Calculated results with some random noise added

Crystal & Symmetry & System & Method & Remark & Result \\
\hline
monoclinic hafnia & P2$_1$/c, No. 14 & Cu–Zr complex (Cu$_{i}$–Zr$_{Hf}$) & approximate HSE06 & - & binding energy of the complex (isolated defects minus complex) for Zr$_{Hf}$ (q = 0) + Cu$_{i}$ (q = -1) -> (Zr$_{Hf}$–Cu$_{i}$) (q = -1) 0.03 eV \\
ZB indium phosphide & - & P–C complex (P$_{In}$–C$_{P}$) & approximate HSE06 & - & binding energy of the complex (isolated defects minus complex) for neutral defects 1.75 eV \\
wurtzite gallium nitride & - & vacancy–In complex (V$_{Ga}$–In$_{Ga}$) & approximate HSE06 & In_Ga–v_Ga can rearrange into a lower defect & binding energy of the complex (isolated defects minus complex) for In$_{Ga}$ (q = 0) + V$_{Ga}$ (q = -2) -> (In$_{Ga}$–V$_{Ga}$) (q = -2) -0.01 eV \\
monoclinic ZrO2 & P21/c & Al on Zr's site next to Sc on Zr's site & approximate HSE06 & the host may rearrange around Al_Zr–Sc_Zr(0) & binding energy of the complex (isolated defects minus complex) for neutral defects 1.32 eV \\